Properties predicted by machine learning for possibly hypothetical materials

With ML-r2SCAN+rVV10, we obtain for monolayer PtS2 on Rh(111) a unrelaxed work of separation of 2.0 J/m².